Estimates, from a fitted model

compound | ML-estimated forbidden gap [eV]
Ca6Mg3NbBr9O7 4.20
CoGa2PbS5 1.92
RbInO2 (Pbca, No. 61) 3.39
Mg2Ge0.1Si0.9O4 7.88
Ga2SnS 0.96
Nd3WBr3O6 3.34
Sr0.25Ca0.75La2Ti3O10 3.44
Lu0.7Pr0.3VO4 3.49
Yb0.25Pr0.75ClO (P4/nmm) 3.02
Bi6Na3O13P 3.00
Na4Hf3S14 2.45
Si4PbO3 1.27
Sc2Ti2Si2S2O9 2.29
Hg0.96Cd0.04TeBr 1.95
RbGeAl3O7 6.02
Zn2SbI 2.01
Li2MnSn2.3Si0.7S8 2.01
Pb2SnO4 2.65
NaSb0.04Sc0.96S2 2.88
RuBr4 (Cmmm, No. 65) 1.27
Ga0.22Se2In0.78Cu0.78 (I-42d, No. 122) 1.12
Nd0.9Sm0.1P5O14 7.49
CsRbBa1.5P0.5Se8 2.05
Ag3MoO4F 3.03